# A fitted model's guesses for known or invented materials

Within ML-r²SCAN, potassium peroxide (Pnma) is found to have a distance to the next conduction band of 0.1 eV. Within ML-r²SCAN+U, KMn₆V₇O₂₄ (P2₁/m) is found to have a mean field temperature of 93 K. K₄Ga₃Ge₃O₁₂SbH₄ (P4̄3n) (at 300 K) was studied in ML-r²SCAN, where its median lifetime (heat carriers) equals 8 ps. Al₁₂IrMg₄ (Im3̄m) was studied in ML-r²SCAN, where its interband ε2 (3 eV) equals 16. a-B-Si-O-N (cation ratio B:Si = 57:43, N/(N+O) = 0.1) was studied in ML-r²SCAN with HSE06's shift (remark: a learned potential made the glass; this method failed a lab check), where its refractive index at 633 nm equals 1.50. AgCdRb₂CsF₉ (P1̄) was studied in ML-r²SCAN, where its elastic constant (C11) equals 49 GPa. WZrP₂O₈ (P2₁/m) was studied in ML-r²SCAN+U, where its elastic constant (C33) equals 115 GPa. Within ML-r²SCAN, Mn₄CuPt₂Ba (R3̄m) is found to have a rms Fermi velocity of 3.8 ×10⁵ m/s.